Predictions of a model fitted to DFT for known or invented materials

Compound & Space group & Functional & Photon energy hν at the 1 per micron onset of direct absorption [eV] \\
\hline
Si18H24N2O4Sc & P-1 & ML-r2SCAN+rVV10 shifted to the HSE06 gap & 2.39 \\
BeSc2Se4 & P6122 & ML-r2SCAN shifted to the HSE06 gap & 2.21 \\
Pa(SO4)2Br & P-3m1 & ML-r2SCAN shifted to the HSE06 gap & 2.65 \\
BaCeN2 & P63/mmc & ML-r2SCAN shifted to the HSE06 gap & 1.70 \\